{"compound": "(20-3)-oriented ordered OBr0.5Cl0.5 surface", "space_group": "No. 12", "method": "ML-r2SCAN+rVV10", "specific surface energy [J m-2]": 0.17}
{"compound": "Mg2ZrSc2Al2 intermetallic", "space_group": "No. 166", "system": "(10-14)-oriented surface", "method": "ML-r2SCAN", "specific surface energy [J m-2]": 1.28}